Neural-network predictions for known or invented materials (not first-principles results).

ML-r2SCAN+rVV10 run on ML PtSe2 contacted by Ag (110) finished: rigid work of separation = 0.93 J m⁻²